Crystal & Symmetry & System & Theory & Remark & Result \\
\hline
Bi$_6$YLa$_{17}$O$_{36}$ & P1 & (11$\bar{1}$) slab & ML-DFT (r2SCAN) & - & IP 4.3 eV \\
ordered Hf$_{0.5}$Zr$_{0.5}$N & R$\bar{3}$m & (11$\bar{2}$0) slab & ML-DFT (r2SCAN) & - & surface energy σ 2.1 J/m^2 \\
Ba2SrSnO & Imma & (001) surface & ML-DFT (r2SCAN) & - & workfunction 1.8 eV \\
Nb$_2$Sn$_2$O$_7$ & C2/m & - & ML-DFT (r2SCAN) & without LO-TO splitting & highest Γ-point phonon frequency 858 1/cm \\
Mo3Ir on amorphous ZrO2 with 4.5 O/nm² between them & - & - & ML-DFT (r2SCAN) & a learned potential made the glass; this method failed a lab check & Φ$_m$,eff 4.4 eV \\
Ga$_2$InTlI$_4$ & P2/m & - & ML-r2SCAN+rVV10 & - & predicted band gap 1.4 eV \\
NbScF$_7$ & P4$_2$nm & - & ML-BEEF-vdW & - & formation energy from the elements -3.5 eV per atom \\
TaSe$_2$Br$_2$ in bilayer form & - & - & ML-r2SCAN+rVV10 & this method failed a lab check & work of separation W$_{sep}$ 0.23 J/m^2 \\
La$_2$GeTe$_4$ & Cc & - & ML-r2SCAN+rVV10 & - & formation energy from the elements -1.3 eV per atom \\
LaBa$_3$S$_4$ & P2/c & - & ML-r2SCAN+rVV10 & without LO-TO splitting & highest Γ-point phonon frequency 237 1/cm \\
Co7Se8 & P3121 & - & ML-DFT (r2SCAN) & - & incompressibility 77 GPa \\
monolayer GaTe on Mg(10-10) & - & - & ML-r2SCAN+rVV10 with HSE06 band edges & this method failed a lab check & barrier height Φ$_{Bn}$ 0.4 eV \\